Output of a DFT surrogate for possibly hypothetical materials (not simulated directly):

glassy SiMgScO$_x$ (Si:Mg:Sc = 59:22:19) by ML-r2SCAN (remark: a learned potential made the glass) → energy of formation per atom -3.06 eV per atom